Predictions of a model fitted to DFT for real and hypothetical materials:

Calculations on P-62m CaP(10-10) covered by Cmcm YSi(010) with ML-r2SCAN+rVV10 (remark: this method failed a lab check) yield a work of separation of 1.4 J/m². With ML-DFT (r2SCAN), we obtain for triclinic CdSc2O4 (cadmium scandium oxide) (#1) a static dielectric constant of 16. With ML-r2SCAN+rVV10 with HSE06 band edges, we obtain for C2 BaTi2O5(10-1) with a P-421m BaS3(001) overlayer a barrier height for holes going from BaS3 to BaTi2O5 of 1.2 eV. With ML-r2SCAN+rVV10, we obtain for amorphous Hf81Mg13Ge6 oxide (remark: a learned potential made the glass) an E-modulus of 145 GPa. Calculations on tetragonal Sr3Lu2(PO4)4 (#121) with ML-DFT (r2SCAN) yield a formation energy per atom of -3.2 eV atom⁻¹. With ML-DFT (r2SCAN), we obtain for orthorhombic MgAlCoO4 (magnesium aluminum cobalt oxide) (#62) (temperature: 300) a r2SCAN-BTE orientationally averaged lattice thermal conductivity at room temperature in the isotopically pure limit of 29 W/mK. Calculations on amorphous Ge14Sb86 with ML-r2SCAN+rVV10 (remark: a learned potential made the glass) yield an E-modulus of 33 GPa. Calculations on the (010) surface plane of monoclinic Ra2SrSb2 (radium strontium antimonide) (#14) with ML-r2SCAN+rVV10 yield a surface energy of 0.5 J/m². With ML-DFT (r2SCAN), we obtain for cubic Ca3Ti5O12 (calcium titanium oxide) (#230) a formation energy per atom of -3.3 eV atom⁻¹. With ML-r2SCAN+rVV10, we obtain for the (20-21) surface plane of hexagonal Er2RhAs2 (erbium rhodium arsenide) (#194) a work function φ of 4.0 eV. With ML-r2SCAN+rVV10, we obtain for InAuGaAlS4 (I-4) (temperature: 300) a r2SCAN-BTE orientationally averaged lattice thermal conductivity at room temperature in the isotopically pure limit of 0.7 W/mK. With ML-DFT (r2SCAN), we obtain for the (101) surface plane of tetragonal ScPtP2 (scandium platinum phosphide) (#141) a work function φ of 4.7 eV. Calculations on La2Ni3 on AlGaN2(0001) with ML-DFT (r2SCAN) yield a specific interfacial energy of 0.3 J/m². With ML-HSE06, on the structure from r2SCAN+U, we obtain for monoclinic Mg2CoTa2O8 (magnesium cobalt tantalum oxide) (#15) a high-frequency dielectric constant ε∞ of 3.9. With ML-r2SCAN+rVV10 with HSE06 band edges, we obtain for the Fm-3m ZrC(100)/P42/mmc PtS(112) interface (remark: this method failed a lab check) an n-type SBH of 0.8 eV. Calculations on the (111) surface plane of tetragonal Cu15AuB16S32 (#81) with ML-r2SCAN+rVV10 yield a surface energy of 0.7 J/m². Calculations on Ge/P site exchange in monoclinic Sr5GeP2 (#15) (charge: 0) with ML-r2SCAN+rVV10 yield an E_f (close antisite pair) of 0.5 eV. With ML-DFT (r2SCAN), we obtain for tetragonal Na2TlW2Cr2O12 (#115) a G-modulus of 119 GPa. Calculations on a dilute solid solution of tin in α-W with ML-DFT (r2SCAN) yield a ΔH_sol (elemental solute reference) of 1.8 eV. With ML-DFT (r2SCAN), we obtain for tetragonal Ni-Co-Cu compound Ni2CoCu (#139) a formation energy per atom of 0.0 eV atom⁻¹. With ML-DFT (r2SCAN), we obtain for the (10-10) surface of RhGa (P-62m) a work function φ of 4.5 eV. Calculations on tetragonal AlSnTaO6 (aluminum tin tantalum oxide) (#102) with ML-r2SCAN and PBEsol+U yield a static dielectric constant of 18. Calculations on amorphous SiO2/HfO2 with a mixed-oxide dipole layer (75% W, 25% Bi) with ML-DFT (r2SCAN) (remark: a learned potential made the glass; this method failed a lab check; the HfO2 is largely crystalline) yield a ΔVT of -0.40 V. Calculations on a-Si8Sb7Te85 with ML-hybrid DFT (HSE06) (remark: a learned potential made the glass) yield a predicted energy gap excluding band tails of 1.2 eV. With ML-DFT (r2SCAN), we obtain for the (100) surface of PtGe (Pnma) a work function φ of 4.9 eV. Calculations on a dilute solid solution of germanium in cubic Cu (#225) with ML-DFT (r2SCAN) yield a ΔH_sol (elemental solute reference) of 0.1 eV. With ML-r2SCAN and HSE06, we obtain for orthorhombic K2MgCl3F (#71) a static dielectric constant of 7. Calculations on hexagonal TaSe (tantalum selenide) (#194) with ML-DFT (r2SCAN) yield a direction-averaged coefficient of linear thermal expansion (CLTE) at room temperature of 10 ppm/°C. With ML-r2SCAN+rVV10 with HSE06 band edges, we obtain for monolayer h-BN on TiN(100) (remark: this method failed a lab check) an n-type SBH of 1.3 eV. Calculations on rhombohedral Ra2La2CoTe2O12 (#148) with ML-r2SCAN+U yield a CBM effective mass of 0.7 m0. With ML-DFT (r2SCAN), we obtain for Mo3Co2N (P4132) a predicted band gap of 0.0 eV. Calculations on the (10-11) surface of ZnSnF6 (R-3) with ML-DFT (r2SCAN) yield a surface energy of 0.6 J/m².